Formula & Space group & System & Functional & Result \\
\hline
Au3Sn5P6 & I-43m & - & ML-r²SCAN+rVV10 & hole mass 0.71 m_e \\
La12In5Fe5Sb2O36 & Cm & carriers: both & ML-HSE06 with spin-orbit coupling where it matters, averaged at 300 K, over all directions & mean hole mass in HSE06 3.08 mₑ \\